Formula	Theory	Remark	Predicted Tauc optical gap [eV]
amorphous Zn75W16Si9 oxide	ML-r²SCAN with HSE06's shift	a learned potential made the glass; this method failed a lab check	3.63